# A fitted model's guesses

At the ML-HSE06 with spin–orbit coupling level, the junction between In0.375Ga0.625As and In0.3125Ga0.6875As0.625Sb0.375 (substrate: GaAs0.0625Sb0.9375(001)) (remark: this method failed a lab check) shows a valence band offset ΔE_v (positive if lower in the second layer) of -0.16 eV.

According to ML-r2SCAN, a CaCo6Zn2(001) slab (space group P4/mmm) has a *CO adsorption energy ΔE from r2SCAN of -1.36 eV.